Within ML-DFT (r2SCAN), ordered Cs₀.₂₅Rb₀.₇₅H (Pmmm, orthorhombic) is found to have a total (electronic + ionic) dielectric constant of 8.9.

Within ML-r2SCAN and r2SCAN+rVV10, CaSiS3 (P21/c) is found to have a total (electronic + ionic) dielectric constant of 10.0.

Tl2CaHgF6 (P-1) was studied in ML-DFT (r2SCAN), where its total (electronic + ionic) dielectric constant equals 17.6.

Within ML-r2SCAN and HSE06, KO₂RbTl₂ (R3̄c, rhombohedral) is found to have a total (electronic + ionic) dielectric constant of 11.0.